Estimates for ideal, clean interfaces

[ML-predicted r2SCAN+rVV10] film of tetragonal Pd4Se(100) on C15 YPt2(100): work of separation = 4.13 J/m²
[ML-predicted r2SCAN+rVV10] film of cubic SnF3(100) on cubic PbS(100): work of separation = 0.25 J/m²